crystal; method; free energy of segregation to grain boundaries [eV]
Tl in hcp Co at 450 K; ML-r²SCAN; -0.84